Machine-learning estimates for materials that may not exist (not first-principles results):

When BiOCl monolayer on a Ti2CCl2 electrode is calculated with ML-r2SCAN+rVV10 with HSE06 band edges (remark: this method failed a lab check), the electron barrier is 0.04 eV. When Ca5Si2As6 [Aem2] is calculated with ML-r2SCAN and r2SCAN+rVV10, the static dielectric constant is 16.8. We ran ML-GGA-PBEsol on SbAsTe3 [R3m] and found that its shear modulus is 21.0 GPa. When CoSb3 (110) on GaSb (110) is calculated with ML-r2SCAN+rVV10 with HSE06 band edges, the valence offset (film less substrate) is 0.01 eV.